These calculated values have been blurred a little, so none is exact

With approximate HSE06, we obtain for a complex of Y substituting for Al and an Y atom occupying an Al site in α-Al2O3 a complex binding energy, Y_Al(0) + Y_Al(0) → Y_Al–Y_Al(0) of -0.02 eV. With approximate HSE06, we obtain for the +2 state of S_O + V_O complex in monoclinic HfO2 a migration barrier (within the (1 0 0) plane) of 2.36 eV.